{"compound": "Ba3Al2O6", "space_group": "I4/mmm", "system": "Ba migration by the interstitial mechanism, charge: 2, path: the easiest", "method": "ML-HSE06 on a learned potential's paths", "migration barrier [eV]": 0.83}
{"compound": "interface between crystalline Pb3TiC4 and amorphous HfO2, interfacial oxygen 2 nm⁻²", "method": "ML-DFT-r2SCAN", "remark": "a learned potential made the glass", "unrelaxed work of separation [J/m²]": 2.18}
{"compound": "Zn2TeClF7", "space_group": "C2/m", "method": "ML-DFT-r2SCAN", "mean lattice thermal conductivity with one isotope of each element at 300 K by the Boltzmann equation in r2SCAN [W/(m K)]": 1.50}
{"compound": "ordered In0.75Ga1.25O3", "space_group": "Ia-3d", "method": "ML-DFT-r2SCAN", "hole mass [m_e]": 8.4}